Surrogate-model predictions

monoclinic HfO2 (space group P21/c), interstitial Co next to interstitial H | ML-estimated HSE | binding energy (n-type limit, E_F = E_c, isolated defects minus complex): 0.17 eV
θ-Al2O3 (space group C2/m), interstitial C next to interstitial Cr | estimated HSE | binding energy (Cᵢ[−2] + Crᵢ[0] ⇌ (Cᵢ-Crᵢ)[−2], isolated defects minus complex): 1.32 eV
α-quartz SiO2 (space group P3221), F on O's site next to Sc on Si's site | ML-HSE (remark: shallow levels aren't counted) | (0/−2) defect level below the bottom of the conduction band: 1.22 eV
β-carborundum, Ga-Au pair (Ga_C–Au_Si) | ML-HSE (remark: shallow levels aren't counted) | (0/−1) defect level above the top of the valence band: 1.32 eV
wurtzite gallium mononitride (space group #186), C-Te pair (Cᵢ–Te_N) | estimated HSE | binding energy (Te_N[+1] + Cᵢ[+2] ⇌ (Te_N-Cᵢ)[+3], isolated defects minus complex): -0.94 eV
m-zirconium(IV) oxide, Zn-La pair (Zn_Zr–La_Zr) | ML-estimated HSE | binding energy (La_Zr[−1] + Zn_Zr[0] ⇌ (La_Zr-Zn_Zr)[−1], isolated defects minus complex): 1.24 eV